Source of all values: a machine-learned model estimating the named method's output, not calculations or measurements. Some random noise has been added.

Our ML-r2SCAN meta-GGA estimate of the work of separation (relaxed, with the impurity staying on whichever surface gives the lower energy) for Pd₂Si(10-11) (Fe2P type) covered first with S at 0.93 monolayer coverage and then with Sn(100) (remark: not checked against measurements) is 0.93 J/m2.
Note that the ML-r2SCAN meta-GGA segregation energy for the Sb/Ge(001) heterointerface hosting Bi on the Ge sublattice (remark: an idealized interface) is -1.3 eV.
In ML-HSE06 hybrid DFT, the binding energy (positive if they attract) (between neutral defects) associated with the complex formed by Si-site Y and vanadium in an interstitial position in zinc-blende Si₀.₅Ge₀.₅ (ordered alloy) is 2.3 eV.
The total binding energy (neutral cluster relative to all its separate neutral parts, positive if bound) obtained with ML-HSE06 hybrid DFT for the vacancy-centred Be2In2V cluster in diamond-cubic germanium is 3.1 eV.
With the ML-r2SCAN+rVV10 functional, the work of separation after relaxation for Al₂O₃(0001) (corundum structure) covered first with 8.2 F atoms per square nanometre and then with Na(110) (remark: this method failed a lab check: a work of adhesion's change between two substrates) works out to 1.70 J/m2.
Next is the W_i defect trapped by the vacancy-centred Ge2V cluster in elemental silicon, where ML-HSE06 hybrid DFT puts the interstitial detachment energy (cost of moving the added interstitial far from the cluster, all species neutral) at 3.4 eV.
ML-HSE06 hybrid DFT | a defect pair of interstitial Zr and Si-site C (Zr_i–C_Si) in zincblende SiGe (ordered alloy structure) | binding energy (positive if they attract) (between neutral defects) | about 0.5 eV
ML-HSE06 hybrid DFT | a defect pair in single-layer WSe₂ with Bi occupying one W site next to an added Cr atom on top of the layer | complex binding energy (sum of the two neutral formation energies minus that of the neutral pair) | about 2.4 eV
For the relaxed separation work (lower of the values for leaving the impurity on the film or on the substrate) for Bi(0001) bonded to ZrO₂(101) (tetragonal zirconia structure) with 9.5 atoms of Cl per square nanometre in between (remark: this method failed a lab check: a work of adhesion's change between two substrates), the ML-r2SCAN+rVV10 value is 0.66 J/m2.
The ML-r2SCAN meta-GGA value of the segregation energy for the Li_i defect at the buried interface of Ti₂AlN (MAX phase)-covered Si(001) (remark: an idealized interface) is about -0.56 eV.
For a system consisting of Mg(0001) in contact with TiN(001) (rock salt type) across an interface containing Cl impurities at 1.1e15 cm⁻² (remark: this method has passed no lab check, and failed one on pairs that react), the ML-r2SCAN+rVV10 relaxed work of adhesion is 0.6 J/m2.
The ML-r2SCAN meta-GGA result for the segregation energy (final minus initial energy as the dopant leaves the semiconductor interior for the best interface site) of substitutional In on the Si site at the interface of Si(001) with an overlayer of Cr (bcc) (remark: an idealized interface) is -1.5 eV.
The dopant segregation energy (positive if the dopant prefers the semiconductor interior to every interface site) that ML-r2SCAN meta-GGA assigns to the B_i defect sitting between the W film and the Si(111) surface (remark: an idealized interface) is about -4.5 eV.
When a vacant site bordered by two P in substitutional positions in diamond cubic Si (Fd-3m) with an extra Al atom between lattice sites attached is treated with ML-HSE06 hybrid DFT, the neutral-interstitial binding energy is 5.5 eV.
In ML-r2SCAN meta-GGA, the relaxed work of adhesion associated with Pt-terminated PtCoO₂(0001) (delafossite type) coated with Au(111), with 4.2 F atoms per square nanometre at the boundary (remark: not checked against measurements) is 1.47 J/m2.
